Rough figures, taken from calculations and perturbed at random.

Entry for F (interstitial) at the boundary between the Si₀.₅Ge₀.₅ layer and the underlying Ge(001) (sheet concentration of 1.55×10¹⁴ atoms/cm²) (remark: the alloy is an ordered stand-in): approximate r2SCAN E_seg (from bulk Ge) = about -0.32 eV.
Here the E_seg (from bulk Ge) for Al in place of Ge or Si at the interface of Ge on Si0.25Ge0.75(001) (0.79×10¹⁴ per cm²) (remark: the alloy is an ordered stand-in) is given by approximate r2SCAN as 0.10 eV.
The value we adopt for the approximate r2SCAN dopant energy at the interface relative to that in bulk In₀.₂₅Ga₀.₇₅As of S substituting for As at the In₀.₂₅Ga₀.₇₅As/GaAs(001) heterointerface (sheet concentration of 1.56×10¹⁴ atoms/cm²) is about 0.1 eV.
[approximate HSE06] The E_seg (from bulk Ge) for Li as an interstitial at the interface of Ge on Si(001) (1.69×10¹⁴ per cm²) is about -0.1 eV.
The predicted dopant energy at the interface relative to that in bulk In₀.₅Al₀.₅As for Al- or In-site Be at the In₀.₅Al₀.₅As-on-InP(001) interface (sheet concentration of 1.43×10¹⁴ atoms/cm²), using approximate r2SCAN, is about 0.0 eV.
